A fitted model's guesses for possibly hypothetical materials (not calculations).

We ran ML-r2SCAN+rVV10 on amorphous Ge48Si21S31 (remark: a learned potential made the glass) and found that its formation energy relative to the pure elements is -0.1 eV/atom.
When melt-quenched amorphous Nb0.8H0.2 (mass density 2.096 g cm⁻³) is calculated with ML-r2SCAN+rVV10 (remark: a learned potential made the glass), the formation energy relative to the pure elements is 0.1 eV/atom.
We ran ML-r2SCAN+rVV10 on melt-quenched amorphous SiYBOxNy (Si:Y:B = 81:16:3, O:N = 57:43) (remark: a learned potential made the glass) and found that its formation energy relative to the pure elements is -2.2 eV/atom.
When melt-quenched amorphous Al0.9Ta0.1O1.6 is calculated with ML-r2SCAN+rVV10 (remark: a learned potential made the glass), the formation energy relative to the pure elements is -3.2 eV/atom.
We ran ML-r2SCAN+rVV10 on amorphous La79Mo15Te6 oxide (remark: a learned potential made the glass) and found that its formation energy relative to the pure elements is -3.3 eV/atom.
When a-Co0.7Ni0.13Si0.09B0.08 is calculated with ML-r2SCAN (remark: a learned potential made the glass), the formation energy relative to the pure elements is 0.0 eV/atom.
When melt-quenched amorphous C0.65Si0.35 (mass density 2.052 g cm⁻³) is calculated with ML-r2SCAN+rVV10 (remark: a learned potential made the glass), the formation energy relative to the pure elements is 0.6 eV/atom.
When amorphous C29H55Si16 at 1.984 g/cm³ is calculated with ML-r2SCAN+rVV10 (remark: a learned potential made the glass), the formation energy relative to the pure elements is -0.1 eV/atom.
When melt-quenched amorphous Ca0.43Ga0.06Se0.51 is calculated with ML-r2SCAN+rVV10 (remark: a learned potential made the glass), the formation energy relative to the pure elements is -1.5 eV/atom.
When melt-quenched amorphous AlZrHfOxNy (Al:Zr:Hf = 53:28:19, O:N = 75:25) is calculated with ML-r2SCAN+rVV10 (remark: a learned potential made the glass), the formation energy relative to the pure elements is -2.9 eV/atom.
We ran ML-r2SCAN+rVV10 on melt-quenched amorphous Hf0.45Y0.43Ti0.12O1.785 (remark: a learned potential made the glass) and found that its formation energy relative to the pure elements is -3.8 eV/atom.
When amorphous Si57B30P13 oxide is calculated with ML-r2SCAN+rVV10 (remark: a learned potential made the glass), the formation energy relative to the pure elements is -2.7 eV/atom.
We ran ML-r2SCAN+rVV10 on amorphous Sb44Se27Te29 (remark: a learned potential made the glass) and found that its formation energy relative to the pure elements is -0.1 eV/atom.
When a-Mo0.69Zr0.18Ti0.13 is calculated with ML-r2SCAN (remark: a learned potential made the glass), the formation energy relative to the pure elements is 0.2 eV/atom.
We ran ML-r2SCAN+rVV10 on melt-quenched amorphous La0.27Zr0.26Ge0.24Si0.23O1.865 (remark: a learned potential made the glass) and found that its formation energy relative to the pure elements is -3.1 eV/atom.
When amorphous Co58B15Fe13Zr14 is calculated with ML-r2SCAN (remark: a learned potential made the glass), the formation energy relative to the pure elements is -0.1 eV/atom.
When melt-quenched amorphous AlLaOxNy (Al:La = 73:27, O:N = 91:9) is calculated with ML-r2SCAN+rVV10 (remark: a learned potential made the glass), the formation energy relative to the pure elements is -3.2 eV/atom.
We ran ML-r2SCAN+rVV10 on melt-quenched amorphous Si–C–N–H (20 at.% Si, 6 at.% C, 8 at.% N and 66 at.% H, mass density 1.844 g cm⁻³) (remark: a learned potential made the glass) and found that its formation energy relative to the pure elements is -0.2 eV/atom.
When melt-quenched amorphous AlGaOxNy (Al:Ga = 70:30, O:N = 92:8) is calculated with ML-r2SCAN+rVV10 (remark: a learned potential made the glass), the formation energy relative to the pure elements is -2.7 eV/atom.
When melt-quenched amorphous Al0.13B0.87 is calculated with ML-r2SCAN (remark: a learned potential made the glass), the formation energy relative to the pure elements is 0.0 eV/atom.
We ran ML-r2SCAN+rVV10 on melt-quenched amorphous TiZrOxNy (Ti:Zr = 95:5, O:N = 53:47) (remark: a learned potential made the glass) and found that its formation energy relative to the pure elements is -2.4 eV/atom.
We ran ML-r2SCAN on a-Co0.87Ta0.03B0.1 (remark: a learned potential made the glass) and found that its formation energy relative to the pure elements is 0.1 eV/atom.
When amorphous Nb oxynitride with 18% N is calculated with ML-r2SCAN+rVV10 (remark: a learned potential made the glass), the formation energy relative to the pure elements is -2.6 eV/atom.
When melt-quenched amorphous SiBOxNy (Si:B = 94:6, O:N = 48:52) is calculated with ML-r2SCAN+rVV10 (remark: a learned potential made the glass), the formation energy relative to the pure elements is -1.8 eV/atom.